Surrogate-model predictions

* Ni$_{2}$Si(210)–Al(001) interface: ML-predicted r2SCAN+rVV10 (remark: this method has passed no lab check, and failed one on pairs that react) work of separation 3.18 J/m²
* Nb$_{2}$C(201)/YSb(100) stack: ML-predicted r2SCAN+rVV10 work of separation 2.37 J/m²
* I4/mmm Pa(110) on Pnma NiSi(011): ML-predicted r2SCAN+rVV10 work of separation 3.86 J/m²
* Nb(110)/YCuS$_{2}$(101) stack: ML-predicted r2SCAN+rVV10 (remark: this method failed a lab check: work of separation) work of separation 2.23 J/m²
* NbGa$_{3}$(112)/InTe(111) stack: ML-predicted r2SCAN+rVV10 work of separation 1.36 J/m²
* P42/mnm CrO2(101) on P-3m1 Ni2In3(10-10): ML-predicted r2SCAN+rVV10 work of separation 1.96 J/m²
* TiTe$_{2}$(0001)/SiO$_{2}$(100) [I-42d] stack: ML-predicted r2SCAN+rVV10 (remark: this method failed a lab check: work of separation) work of separation 0.33 J/m²
* RbLaO$_{2}$(10-14)/YN(100) stack: ML-predicted r2SCAN+rVV10 work of separation 0.65 J/m²
* ThCl$_{4}$(101)/InSe(0001) [P6$_{3}$/mmc] stack: ML-predicted r2SCAN+rVV10 work of separation 0.17 J/m²
* Ta$_{2}$B(101)/NiAs(10-11) stack: ML-predicted r2SCAN+rVV10 work of separation 4.15 J/m²
* SrS(100)/KErTe$_{2}$(10-11) stack: ML-predicted r2SCAN+rVV10 work of separation 0.32 J/m²
* R-3m HgIn(01-12) on P-6m2 WC(11-20): ML-predicted r2SCAN+rVV10 work of separation 2.31 J/m²
* Ti$_{2}$AlN(0001)/CaTi$_{2}$O$_{4}$(010) stack: ML-predicted r2SCAN+rVV10 work of separation 4.08 J/m²
* Cs$_{2}$ZrCl$_{6}$(100)/In$_{2}$O$_{3}$(100) stack: ML-predicted r2SCAN+rVV10 work of separation 0.44 J/m²
* Mo(110)/InNbO$_{4}$(010) stack: ML-predicted r2SCAN+rVV10 (remark: this method failed a lab check: work of separation) work of separation 2.31 J/m²
* Fd-3m LaRu2(110) on Ia-3 Y2O3(110): ML-predicted r2SCAN+rVV10 (remark: this method failed a lab check: work of separation) work of separation 1.74 J/m²
* I4/m Ti5Te4(100) on F-43m ErNiSb(110): ML-predicted r2SCAN+rVV10 (remark: this method failed a lab check: work of separation) work of separation 1.05 J/m²
* CoSn(0001)/NbGa$_{3}$(001) stack: ML-predicted r2SCAN+rVV10 work of separation 3.41 J/m²
* Fe(100)/NiSi(111) stack: ML-predicted r2SCAN+rVV10 work of separation 4.36 J/m²
* Fm-3m Pd(111) on R-3c InF3(0001): ML-predicted r2SCAN+rVV10 (remark: this method failed a lab check: work of separation) work of separation 0.81 J/m²
* Mo-terminated MoB$_{2}$(0001)–Rh(111) interface: ML-predicted r2SCAN+rVV10 (remark: this method has passed no lab check, and failed one on pairs that react) work of separation 5.48 J/m²
* Mg(0001)/RuAl(111) stack: ML-predicted r2SCAN+rVV10 work of separation 3.28 J/m²
* V$_{2}$GaC(0001)/Cr$_{3}$C(010) stack: ML-predicted r2SCAN+rVV10 work of separation 6.05 J/m²
* HgCdO$_{2}$(11-1)/SrS$_{2}$(100) stack: ML-predicted r2SCAN+rVV10 work of separation 0.99 J/m²
* LiPb(11-20)/NdBO$_{3}$(101) stack: ML-predicted r2SCAN+rVV10 (remark: this method failed a lab check: work of separation) work of separation 0.9 J/m²
* PbS(100)/YCuO$_{2}$(11-22) stack: ML-predicted r2SCAN+rVV10 work of separation 0.84 J/m²
* In(110)/ScAlO$_{3}$(100) stack: ML-predicted r2SCAN+rVV10 (remark: this method failed a lab check: work of separation) work of separation 0.87 J/m²
* R-3m Ba2NF(10-14) on P-4m2 InGaP2(100) [zincblende (110)]: ML-predicted r2SCAN+rVV10 work of separation 0.95 J/m²
* Fm-3m NdSe(100) on Pm-3m CuAu3(100): ML-predicted r2SCAN+rVV10 work of separation 1.91 J/m²
* NbAs(001)/Na$_{3}$Sb(0001) stack: ML-predicted r2SCAN+rVV10 (remark: this method failed a lab check: work of separation) work of separation 1.17 J/m²
* TiO$_{2}$(100) [P4$_{2}$/mnm]/BaO(100) stack: ML-predicted r2SCAN+rVV10 work of separation 0.46 J/m²
* TaS$_{2}$(0001)/Pd$_{2}$Si(10-10) stack: ML-predicted r2SCAN+rVV10 work of separation 1.26 J/m²